Calculated results with some random noise added

Al2O3 (space group R-3c), C on O moving with a neighbouring V_O with charge -2, corundum
functional: approximate HSE06
remark: At the highest saddle the closed shell isn't the lowest electronic state
migration energy (in all three dimensions): 5.2 eV

zinc-blende BAs, K atom at an interstitial site carrying total charge +1
functional: approximate r2SCAN
activation energy for migration (in all three dimensions): 1.41 eV

YOF, +5 state of interstitial P, rhombohedral
functional: approximate r2SCAN
remark: r2SCAN's barrier changed by -0.77 eV from the smaller supercell to the larger, so it may not be converged in the cell's size; In r2SCAN another form that isn't compact lies up to 0.1 eV below the one that the barrier counts from; In r2SCAN the search met a form with two or more host atoms on other elements' sites, 4.0 eV under the path's top; The r2SCAN search in 96 sites also met a path whose top is at only about 1.8 eV; The lowest form's or the saddle's largest moves, in the smaller cell and then in HSE06, add up to over 0.8 Å, so HSE06's value is less sure
kinetic barrier to long-range diffusion (within the (0 0 1) plane): 1.78 eV

hexagonal La2O3, Co interstitial with charge 0, unpaired electrons: 1
functional: approximate HSE06
migration enthalpy (within the (0 0 1) plane): 1.03 eV

GeO2 (space group P42/mnm), migration of interstitial La, rutile, charge +3
functional: approximate r2SCAN
remark: r2SCAN's barrier changed by -0.31 eV from the smaller supercell to the larger, so it may not be converged in the cell's size; In r2SCAN a form with the displaced host atom further from the guest, or the host further rearranged, lies up to 0.1 eV below the lowest compact form
activation energy for migration (in all three dimensions): 2.4 eV

bcc W, W-site Pd with an adjacent W vacancy
functional: approximate r2SCAN
migration barrier (in all three dimensions): 1.78 eV

MoS2, Br on interstitial sites in the -1 charge state, bulk 2H
functional: approximate r2SCAN
remark: r2SCAN's barrier changed by -0.31 eV from the smaller supercell to the larger, so it may not be converged in the cell's size
diffusion barrier (within the (0 0 1) plane): 1.29 eV

GaN (space group P63mc), +4 state of the interstitial Hf atom, wurtzite
functional: approximate r2SCAN
remark: In r2SCAN a form with the displaced host atom further from the guest, or the host further rearranged, lies up to 0.2 eV below the lowest compact form
migration enthalpy (within the (0 0 1) plane): 1.68 eV

rock-salt MgO, substitutional In on the Mg sublattice diffusing with a Mg vacancy carrying total charge -1
functional: approximate r2SCAN
energy barrier for diffusion (excluding formation) (in all three dimensions): 2.3 eV

ZrO2 (space group P21/c), +2 state of Be(i), monoclinic
functional: approximate r2SCAN
hopping barrier for long-range diffusion (along [0 0 1]): 0.91 eV

Hf0.5Zr0.5O2 in hafnia's polar orthorhombic form, with Hf and Zr in alternate (001) planes, P on interstitial sites in the +5 charge state
functional: approximate HSE06
remark: r2SCAN's barrier changed by -0.33 eV from the smaller supercell to the larger, so it may not be converged in the cell's size
energy barrier for diffusion (excluding formation) (along [1 0 0]): 1.93 eV

InGaZnO4 (space group P2/m), N migration by the interstitial mechanism, ordered crystalline, charge -1
functional: approximate r2SCAN
diffusion barrier (along [0 1 0]): 1.29 eV

GaP, B_Ga–V_Ga pair [-3], zinc-blende
functional: approximate HSE06
remark: The lowest form's or the saddle's largest moves, in the smaller cell and then in HSE06, add up to over 0.8 Å, so HSE06's value is less sure
migration energy (in all three dimensions): 3.68 eV

bixbyite In2O3, substitutional Zr on the In sublattice diffusing with a In vacancy in charge state -2
functional: approximate r2SCAN
migration barrier (in all three dimensions): 3.15 eV

SiGe (space group F-43m), Au in interstitial configuration [-1], ordered zinc-blende
functional: approximate r2SCAN
migration enthalpy (in all three dimensions): 0.37 eV

LiTaO3 (space group R3c), P migration by the interstitial mechanism, rhombohedral, charge +5
functional: approximate r2SCAN
remark: In r2SCAN a form with the displaced host atom further from the guest, or the host further rearranged, lies up to 1.1 eV below the lowest compact form; The lowest form's or the saddle's largest moves, in the smaller cell and then in HSE06, add up to over 0.8 Å, so HSE06's value is less sure
kinetic barrier to long-range diffusion (in all three dimensions): 2.29 eV

zinc-blende GaAs, +2 state of W on interstitial sites, unpaired electrons: 2
functional: approximate r2SCAN
remark: The search reached its limit of time before it had tried every likely hop, so a lower path is likelier than usual; If the spin changes on the way, to 4 unpaired electrons, the barrier in r2SCAN could be as low as 1.17 eV; If the spin changes on the way, to 4 unpaired electrons, the barrier in HSE06 could be as low as 1.24 eV
hopping barrier for long-range diffusion (in all three dimensions): 1.01 eV

SiC, Co(i) in the +1 charge state, 4H, unpaired electrons: 2
functional: approximate r2SCAN
migration enthalpy (within the (0 0 1) plane): 1.84 eV

TiO2, Ru interstitial carrying total charge +2, rutile
functional: approximate HSE06
remark: The test that the top is a first-order saddle didn't settle
rate-limiting migration barrier (along [0 0 1]): 3.43 eV

Sc2O3 (space group Ia-3), interstitial ruthenium diffusion, bixbyite, charge +1, unpaired electrons: 1
functional: approximate r2SCAN
migration enthalpy (in all three dimensions): 1.24 eV

AlAs, interstitial Pd with charge 0, zinc-blende
functional: approximate r2SCAN
remark: The lowest form's or the saddle's largest moves, in the smaller cell and then in HSE06, add up to over 0.8 Å, so HSE06's value is less sure
activation energy for migration (in all three dimensions): 0.39 eV

Cu2O (space group Pn-3m), interstitially diffusing Al, q = +1, cuprite
functional: approximate HSE06
remark: The r2SCAN search in the smaller supercell gave a path whose top lies 0.6 eV above this path's highest saddle in that same cell; r2SCAN's barrier changed by +0.35 eV from the smaller supercell to the larger, so it may not be converged in the cell's size; In r2SCAN a form with the displaced host atom further from the guest, or the host further rearranged, lies up to 0.2 eV below the lowest compact form
kinetic barrier to long-range diffusion (in all three dimensions): 1.08 eV

C, In(C) diffusing via V(C), q = +1, diamond-cubic
functional: approximate r2SCAN
remark: At the highest saddle the closed shell isn't the lowest electronic state
diffusion barrier (in all three dimensions): 11.08 eV

orthorhombic YF3, B interstitial [+3]
functional: approximate r2SCAN
migration barrier (along [0 1 0]): 1.22 eV